Estimates, from a fitted model

For each compound: ML-estimated energy gap [electron volts]; ML-estimated optical dielectric constant; ML-estimated highest Γ-point phonon frequency [cm⁻¹]; ML-estimated thermal conductivity [W/(m K)]; ML-estimated melting point [kelvin]
In1.98Nd0.02Ge2O7: 4.19, 3.40, 947, 6.8, 1768
LiTbSe2: 2.58, 5.8, 244, 2.1, 1662
ClOSN: 3.58, 3.22, 1602, 2.0, 262
Cd0.15Co0.85Te1.88: 0.22, 20.2, 250, 2.0, 1175
RbErCdTe3: 1.79, 6.4, 167, 0.77, 1302
Sb3FO4: 3.33, 4.39, 711, 1.7, 900
Cs0.6K0.4Au: 1.98, 6.5, 100.0, 1.1, 816
RbZn2Te2HO8: 3.62, 3.15, 1435, 1.3, 1092
BiOBr0.1I0.9: 1.71, 7.4, 467, 0.9, 898
CdTe0.5S0.5: 1.66, 6.3, 277, 2.9, 1349
Ba(AuSe)2: 2.19, 6.4, 216, 0.78, 1250
TlAs3PbSe6: 1.09, 14.3, 250, 0.52, 727
Cu2N0.05O0.95: 2.29, 6.8, 661, 4.5, 1470
K2Mn3Te4O13: 3.27, 3.72, 763, 1.4, 1137
Sc4O0.2Te2.8S4: 0.95, 9.6, 378, 2.5, 1589
Al0.8Cd0.2Sb0.45Te0.55: 1.66, 8.8, 360, 2.7, 1196